Estimated by a model fitted to DFT

Task: estimate the ML-predicted HSE06 result for Br interstitial [-1] in ZnTe (zinc-blende).
Answer: migration enthalpy 0.92 eV

Task: estimate the ML-estimated r2SCAN result for interstitial Ta, q = +5 in HfZrO4 (ordered ferroelectric).
Answer: energy barrier for diffusion (excluding formation) 2.35 eV